Values estimated by a neural network for known or invented materials (not simulated directly).

When Ba3Sb2P (space group P-62m) is calculated with ML-r2SCAN+rVV10, the mean phonon frequency is 106 cm-1.
When Na2Ca3Si3O6 (space group P1) is calculated with ML-r2SCAN meta-GGA, the mean phonon frequency is 338 cm-1.
We ran ML-r2SCAN meta-GGA on V6Zr24C5N25 (space group P4222) and found that its mean phonon frequency is 361 cm-1.
When Y2SiO5 (space group Fddd) is calculated with ML-r2SCAN meta-GGA, the mean phonon frequency is 411 cm-1.
We ran ML-r2SCAN meta-GGA on TcBaO3 (space group Pnma) and found that its mean phonon frequency is 312 cm-1.
When Hf4Pt (space group Ccce) is calculated with ML-r2SCAN meta-GGA, the mean phonon frequency is 106 cm-1.
When SnAl4O7 (space group Pc) is calculated with ML-r2SCAN meta-GGA, the mean phonon frequency is 454 cm-1.
When cubic pyrochlore Tb2Ge2O7 is calculated with ML-r2SCAN meta-GGA, the mean phonon frequency is 380 cm-1.
We ran ML-r2SCAN meta-GGA on Ba5Tm8Zn4O21 (space group I4/m) and found that its mean phonon frequency is 276 cm-1.
We ran ML-r2SCAN meta-GGA on NbMnP (space group Pnma) and found that its mean phonon frequency is 249 cm-1.
We ran ML-r2SCAN+rVV10 on Sr3TeS2 (space group P-3m1) and found that its mean phonon frequency is 138 cm-1.
We ran ML-r2SCAN meta-GGA on Cu3ZnPr3LaO10 (space group P-1) and found that its mean phonon frequency is 284 cm-1.
We ran ML-r2SCAN meta-GGA on orthorhombic TiSm2O5 and found that its mean phonon frequency is 342 cm-1.
We ran ML-r2SCAN meta-GGA on Co2ScAs (space group P4/mbm) and found that its mean phonon frequency is 192 cm-1.
When Mn2B3 (space group Cmcm) is calculated with ML-r2SCAN meta-GGA, the mean phonon frequency is 464 cm-1.
We ran ML-r2SCAN+rVV10 on C16H14Li2N6O5 (space group C2) and found that its mean phonon frequency is 1043 cm-1.
When stillwellite-type LaGeBO5 (space group P31) is calculated with ML-r2SCAN meta-GGA, the mean phonon frequency is 461 cm-1.
We ran ML-r2SCAN meta-GGA on Ru2IrB (space group Pnma) and found that its mean phonon frequency is 250 cm-1.
When SrSeO4 (space group I41/a) is calculated with ML-r2SCAN meta-GGA, the mean phonon frequency is 377 cm-1.
When Sr5Nd4S2O17 (space group Cc) is calculated with ML-r2SCAN meta-GGA, the mean phonon frequency is 347 cm-1.
We ran ML-r2SCAN+rVV10 on Hf4Li3SbTe2Se12 (space group Cm) and found that its mean phonon frequency is 147 cm-1.
When AgSr2F6 (space group P-1) is calculated with ML-r2SCAN meta-GGA, the mean phonon frequency is 216 cm-1.
When CePbF6 (space group P2/c) is calculated with ML-r2SCAN meta-GGA, the mean phonon frequency is 212 cm-1.
When Ga2CdO4 (space group Imma) is calculated with ML-r2SCAN+U, the mean phonon frequency is 348 cm-1.
When Ni4Tm8Ba5O21 (space group I4/m) is calculated with ML-r2SCAN meta-GGA, the mean phonon frequency is 282 cm-1.
When Ba4Ag3Pd2F21 (space group P21/c) is calculated with ML-r2SCAN meta-GGA, the mean phonon frequency is 234 cm-1.
We ran ML-r2SCAN+rVV10 on V3TlScBaF23 (space group P4mm) and found that its mean phonon frequency is 309 cm-1.
When ScSe2S6 (space group R3) is calculated with ML-r2SCAN+rVV10, the mean phonon frequency is 199 cm-1.
When AgNiVO4 (space group I-4) is calculated with ML-r2SCAN meta-GGA, the mean phonon frequency is 343 cm-1.
We ran ML-r2SCAN meta-GGA on RhPb4Sb3O13 (space group R3m) and found that its mean phonon frequency is 312 cm-1.
When MgCl5O8 (space group I-4m2) is calculated with ML-r2SCAN+U, the mean phonon frequency is 355 cm-1.
We ran ML-r2SCAN+rVV10 on ZrHfScLiS6 (space group C2) and found that its mean phonon frequency is 219 cm-1.